# Surrogate-model predictions for known or invented materials

When amorphous silver-antimony-selenium (7 at.% Ag, 51 at.% Sb and 42 at.% Se) is calculated with ML-r²SCAN+rVV10 (remark: a learned potential made the glass), the formation energy is -0.1 eV/atom.

When a-HZO (Hf:Zr = 80:20) is calculated with ML-r²SCAN+rVV10 (remark: a learned potential made the glass), the formation energy is -3.7 eV/atom.